Machine-learning estimates, not calculations

surrogate HSE06 run on polar orthorhombic HfO2, In on Hf's site next to Mg on Hf's site (remark: shallow levels aren't counted) finished: location of ε(-1/-3) above the valence band edge = 1.56 eV
surrogate HSE06 run on theta-Al2O3, Zr substituting for Al with Si substituting for Al as its nearest neighbour finished: binding energy of the pair in charge state -2 = 0.88 eV
ML-HSE06 run on 3C-SiC, Mg substituting for C beside Al on the Si site (remark: shallow levels aren't counted) finished: -1/-2 level relative to the VBM = 2.07 eV
ML-HSE06 run on wurtzite GaN, -2 state of O_i finished: migration barrier = 1.76 eV
ML-predicted HSE06 run on wurtzite AlN (P63mc), complex of the Si-on-N substitution and the Hf_Al substitutional defect at nearest-neighbour separation (remark: shallow levels aren't counted) finished: +4/+3 charge-state transition energy above the VBM = 0.61 eV
ML-predicted HSE06 run on α-quartz SiO2, iron atom at an interstitial site paired with a Si_i interstitial (remark: shallow levels aren't counted) finished: ε(+1/0) referenced to the valence band edge = 4.51 eV
ML-HSE06 run on HfZrO4 (Pc), Re on Hf's site next to interstitial Fe, an ordered alloy (remark: shallow levels aren't counted) finished: thermodynamic charge transition level (+1/0) from the valence band = 3.73 eV
ML-HSE06 run on monoclinic ZrO2 (P21/c), Sr_Zr-O_i complex finished: stabilization energy of the pair in Sr_Zr(0) + O_i(0) → Sr_Zr–O_i(0) = 1.5 eV
ML-HSE06 run on diamond cubic Si, interstitial sodium beside a Mn_i interstitial finished: charge-conserving binding energy for Mn_i(0) + Na_i(+1) + e⁻ → Mn_i–Na_i(0) = 0.35 eV